ML estimates for possibly hypothetical materials (not first-principles results)

Crystal & Space group & Case & Functional & Remark & Result \\
\hline
film of ZrRu2 on 6H-SiC(0001) & - & - & ML-r2SCAN with HSE06 band edges & this method failed a lab check & electron barrier 0.85 eV \\
CsAcH5Au & #160 & - & ML-r2SCAN, quasi-harmonic to first order & - & mean linear thermal expansion at 300 K by r2SCAN 20.9 10⁻⁶/K \\
amorphous Ga62Hf38 oxide & - & - & ML-r2SCAN+rVV10 & a learned potential made the glass & density 6.98 g/cm³ \\
Fm-3m NaI(110) on P63/mmc MoS2(0001) & - & - & ML-r2SCAN+rVV10 with HSE06 band edges & - & valence offset (film less substrate) -0.41 eV \\
film of Sb(0001) on Si-terminated CoSi(111) & - & - & ML-r2SCAN+rVV10 & this method failed a lab check & work of separation 1.34 J/m² \\
film of Pd3B on ZnTe(001) & - & - & ML-DFT (r2SCAN) & - & interface energy 0.63 J/m² \\
Ba4NaPuTlTeS7 & #24 & - & ML-r2SCAN+rVV10 & - & mean electron effective mass 8.9 electron masses \\
Li2ZnCdAu2F14 & #146 & - & ML-DFT (r2SCAN) & - & estimated band gap 1.72 eV \\
Zn2Al2Se5 & P21 & - & ML-DFT (r2SCAN) & - & hole mass 1.26 m_e \\
amorphous Sb19Si8Se48Te25 & - & - & ML-hybrid DFT (HSE06) & a learned potential made the glass & estimated gap without tail states 1.65 eV \\
Ce2Co15Al2 & R-3m & (0001) surface & ML-DFT (r2SCAN) & - & work function 3.82 eV \\
Si3In7 & #166 & (0001)-oriented surface & ML-DFT (r2SCAN) & - & surface energy 0.36 J/m² \\
Al0.6875Ga0.3125P0.625Sb0.375/InAs interface, pseudomorphic on GaAs(001) & - & - & ML-HSE06 + spin-orbit coupling & this method failed a lab check & hole barrier from the first layer into the second -0.29 eV \\
Li6SbN & Cmme & - & ML-evGW0 & - & estimated band gap 1.91 eV \\
Pt7Nb2Sb & #42 & - & ML-DFT (r2SCAN) & - & estimated band gap 0.00 eV \\
amorphous Ta84Ba9Ge7 oxide & - & - & ML-r2SCAN+rVV10 & a learned potential made the glass & formation energy -2.99 eV/atom \\
CsAlF4 & #11 & - & ML-r2SCAN+rVV10 & - & bulk modulus 42.8 GPa \\
In0.1875Al0.1875Ga0.625P/In0.125Ga0.875As0.625P0.375 interface, pseudomorphic on Al0.375Ga0.625P(110) & - & - & ML-HSE06 + spin-orbit coupling & this method failed a lab check & hole barrier from the first layer into the second -0.60 eV \\
IrTe6Br3 & #167 & - & ML-r2SCAN+rVV10 & - & mean electron effective mass 0.48 electron masses \\
K2Hg6Sn & #164 & (10-10)-oriented surface & ML-RPBE & - & adsorption energy of H by RPBE 0.46 eV \\
Ti2SiGeMo2 & #55 & - & ML-r2SCAN+rVV10 & - & formation energy -0.58 eV per atom \\
6H-perovskite Ba4Sb2O9 & #194 & - & ML-DFT (r2SCAN) & - & formation energy -2.47 eV per atom \\
Sr3BiN & #221 & migration of the Sr vacancy, ion charge: 2, path: the easiest & ML-HSE06 on a learned potential's paths & - & migration barrier 0.76 eV \\
MgCoGe & #62 & neutral vacancy on the Co sublattice (VCo), Co-rich & ML-DFT (r2SCAN) & - & formation energy 0.66 eV \\
Li2GeO3 & Cmc21 & Mg on Li's site, in the growth that favours it most & ML-r2SCAN with HSE06 band edges & further charges may be stable & formation energy with Fermi level in mid gap -0.32 eV \\
TiGa3 & #63 & - & ML-DFT (r2SCAN) & - & plasma frequency 4.28 eV \\
CaRuSn4 & I4/mcm & (211) surface & ML-DFT (r2SCAN) & - & surface energy 0.82 J/m² \\
Ta(110) on In2O3(11−20) (corundum structure) & - & - & ML-r2SCAN+rVV10 & this method failed a lab check & work of separation 3.98 J/m² \\
amorphous Sr66Sc34 oxide & - & - & ML-DFT (r2SCAN) & a learned potential made the glass & static dielectric constant 14.8 \\
SrAu2O4 & #88 & O-site Cl (ClO) & ML-r2SCAN with HSE06 band edges & further charges may be stable & transition level above valence band (+1/0) 2.49 eV \\
ZrNbFeS3 & #164 & - & ML-hybrid DFT (HSE06) & - & estimated band gap 0.00 eV \\
LaCu2Ge3 & #139 & - & ML-DFT (r2SCAN) & - & bulk modulus 96 GPa \\